Surrogate-model predictions

surrogate r²SCAN+rVV10 run on trigonal BaMg2Bi2(10-11)/tetragonal Cs2HgO2(110) finished: work of separation per unit area = 0.7 J/m^2